Surrogate-model predictions

| crystal | method | remark | interface separation energy [J/m²] |
|---|---|---|---|
| P4/mmm NbIr(100) on P-4m2 CdZnTe2(100) [zincblende (110)] | surrogate r2SCAN+rVV10 | this method failed a lab check: work of separation | 1.97 |
| chromium monoboride (010)/cesium auride (110) interface | surrogate r2SCAN+rVV10 | this method failed a lab check: work of separation | 1.26 |